Machine-learning estimates, not calculations

cubic La(110)/CdCN2(11-20) interface
functional: ML-r2SCAN+rVV10
remark: this method failed a lab check: work of separation
ideal work of separation: 1.74 J/m^2

BaI2(001)/HfS3(001) interface
functional: ML-r2SCAN+rVV10
ideal work of separation: 0.23 J/m^2

YCu5(11-21)/HfB2(10-11) interface
functional: ML-r2SCAN+rVV10
ideal work of separation: 3.43 J/m^2

Ti5Si4(001)/Ti3InN(100) interface
functional: ML-r2SCAN+rVV10
ideal work of separation: 3.59 J/m^2

Sr3Ti2O7(001)/ZnGeAs2(100) interface
functional: ML-r2SCAN+rVV10
ideal work of separation: 1.07 J/m^2

TiSi2(001) (Fddd)/KTbS2(0001) interface
functional: ML-r2SCAN+rVV10
remark: this method failed a lab check: work of separation
ideal work of separation: 0.3 J/m^2

Pb(110)/Cu3Al(100) interface
functional: ML-r2SCAN+rVV10
ideal work of separation: 1.59 J/m^2

CoSn(0001)/Ir(111) interface
functional: ML-r2SCAN+rVV10
ideal work of separation: 5.28 J/m^2

CuAu3(110)/GeS(100) interface
functional: ML-r2SCAN+rVV10
remark: this method failed a lab check: work of separation
ideal work of separation: 1.11 J/m^2

LaRh2(110)/Si2N2O(100) interface
functional: ML-r2SCAN+rVV10
remark: this method failed a lab check: work of separation
ideal work of separation: 3.02 J/m^2

LuMg(111)/CoGa(111) interface
functional: ML-r2SCAN+rVV10
ideal work of separation: 3.86 J/m^2

Cs(110)/TaSe3(001) interface
functional: ML-r2SCAN+rVV10
ideal work of separation: 1.19 J/m^2

YSe(100)/hexagonal YSi2(11-20) interface
functional: ML-r2SCAN+rVV10
ideal work of separation: 1.33 J/m^2

LiNbO3(11−20) covered by Ag(111)
functional: ML-r2SCAN+rVV10
remark: this method failed a lab check: a work of adhesion's change between two substrates
ideal work of separation: 0.61 J/m^2

TbZn(100)/IrGe(011) interface
functional: ML-r2SCAN+rVV10
ideal work of separation: 3.61 J/m^2

P63/mmc K3As(10-10) on R-3 CaSnF6(01-12)
functional: ML-r2SCAN+rVV10
ideal work of separation: 0.88 J/m^2